Every entry in this file is a machine-learned estimate of what the listed functional would return, not a calculated or measured result. Some random noise has been added.

According to ML-estimated HSE06, the complex binding energy for neutral pair from neutral constituents (isolated defects minus complex) for the molybdenum–aluminum complex (Mo_Ga–Al_i) in CuAu-I ordered InGaAs2 (an ordered alloy) equals 0.8 eV.
ML-estimated HSE06 E_bind for neutral defects (isolated defects minus complex) for a vanadium atom occupying a Zr lattice site complexed with a P atom occupying an O lattice site in zircon (ZrSiO4): 4.9 eV.
The ML-estimated r2SCAN result for the interfacial segregation energy (energy at the preferred interface site, taking the semiconductor interior as zero) of an interface between NbCo2Ga (relaxed from COD 1524143) and Si(001) containing the Ge_Si substitutional defect (remark: an idealized interface) is -1.10 eV.
In the ML-estimated r2SCAN description of the Au(111)/Mo-terminated Mo3Si(001) interface with a sheet density of 7.0e14 sulfur atoms per cm² (remark: not checked against measurements), the relaxed adhesion energy (work per area to split the interface, minimized over which surface keeps the impurity) is 0.1 J/m².
The association energy for neutral defects (energy released on pairing) obtained with ML-estimated HSE06 for N_i-Br_O in beta-gallium oxide is 1.4 eV.
For reference, the ML-estimated r2SCAN bulk-to-interface segregation energy for one gold atom in an interstitial position at the boundary between Ge(001) and a film of Ni2Ge (remark: an idealized interface) is about -2.6 eV.
With exchange and correlation described by ML-estimated r2SCAN, the relaxed separation energy per unit area for Cr(110) on VSi-terminated V3Si(001) with 0.42 ML of fluorine where the two meet (remark: not checked against measurements) is 2.86 J/m².
As for the nearest-neighbour configuration of a single palladium adatom and substitutional beryllium on the Te site in 1L MoTe2 (remark: all defects neutral), the defect-pair binding energy with ML-estimated HSE06 comes out at 1.82 eV.
The predicted segregation energy (dopant energy at the best interface site minus that inside the semiconductor) for the Pd_i defect at the junction of alpha-FeSi2 and SiGe(001) (remark: an idealized interface), using ML-estimated r2SCAN, is -1.7 eV.
The ML-estimated r2SCAN prediction for the bulk-to-interface transfer energy (dopant energy at the best interface site minus that in the semiconductor) of interstitial hydrogen at the PdGe (MnP type)/Ge(001) interface (remark: an idealized interface) is -0.71 eV.
For the Ta(110)/MgO(001) junction incorporating oxygen at an areal density of 9.9 nm^-2 (remark: not checked against measurements), ML-estimated r2SCAN gives the work of separation after relaxation as about 0.2 J/m².
Result for the complex formed when an extra silver atom between lattice sites joins a cluster of three Ga substituted next to a vacancy in Si (remark: all defects neutral), ML-estimated HSE06 level, interstitial trapping energy: 3.4 eV.
System: a layer of Au(001) on a substrate of α-cristobalite-structured SiO2(101) with carbon impurities at 2.4e14 cm⁻² sandwiched between them (remark: this method failed a lab check: a work of adhesion's change between two substrates); functional: ML-estimated r2SCAN+rVV10; relaxed work of separation: 0.2 J/m².
